Surrogate-model predictions

1. cubic C(100)/PbBrF(001) stack: ML-predicted r²SCAN+rVV10 interfacial work of separation 0.5 J/m^2
2. ScPd₃(100)/Zr(0001) stack: ML-predicted r²SCAN+rVV10 interfacial work of separation 4.6 J/m^2
3. Y(0001) bonded to Zr-ended Zr₂SnC(0001) (211 MAX type): ML-predicted r²SCAN+rVV10 (remark: this method has passed no lab check, and failed one on pairs that react) interfacial work of separation 2.7 J/m^2
4. Rh(111) bonded to Li-ended LiAlO₂(101) (γ-LiAlO2 type): ML-predicted r²SCAN+rVV10 (remark: this method failed a lab check: a work of adhesion's change between two substrates) interfacial work of separation 0.8 J/m^2
5. Ta₄AlC₃(0001)/ZrB₁₂(100) stack: ML-predicted r²SCAN+rVV10 interfacial work of separation 4.7 J/m^2
6. NdMg₂(100)/K(100) stack: ML-predicted r²SCAN+rVV10 interfacial work of separation 0.7 J/m^2
7. Cu₃Ge(100)/CuInSe₂(101) stack: ML-predicted r²SCAN+rVV10 (remark: this method failed a lab check: work of separation) interfacial work of separation 1.1 J/m^2
8. P-3m1 La2O2S(01-11) on P63/mmc BaAgP(10-10): ML-predicted r²SCAN+rVV10 interfacial work of separation 0.5 J/m^2
9. Fd-3m HfMo2(100) on P6/mmm ScB2(11-20): ML-predicted r²SCAN+rVV10 interfacial work of separation 5.1 J/m^2
10. CaAg(010)/TbNiSb(110) stack: ML-predicted r²SCAN+rVV10 (remark: this method failed a lab check: work of separation) interfacial work of separation 1.5 J/m^2
11. Fd-3m Ti2C(110) on I41md TaAs(101): ML-predicted r²SCAN+rVV10 interfacial work of separation 4.1 J/m^2
12. Mo₂N(001)/SrMg(110) stack: ML-predicted r²SCAN+rVV10 interfacial work of separation 2 J/m^2